Estimates for ideal, clean interfaces

formula & theory & remark & work per unit area to separate the interface into two free surfaces [J/m2] \\
\hline
NiSb (10$\bar{1}$0) (P6$_3$/mmc)/CaPtF$_6$ (01$\bar{1}$2) (R$\bar{3}$) junction & estimated r2SCAN+rVV10 & this method failed a lab check: work of separation & 0.5 \\
Fm-3m YB12(100) on Pm-3m TbHg(110) & estimated r2SCAN+rVV10 & - & 2.8 \\
MgAl$_2$Se$_4$ (0001) (R$\bar{3}$m)/Nd$_2$O$_3$ (01$\bar{1}$1) (P$\bar{3}$m1) junction & estimated r2SCAN+rVV10 & - & 0.4 \\
Pm-3m LaPd3(100) on Pnma PdSi(011) & estimated r2SCAN+rVV10 & - & 3.4 \\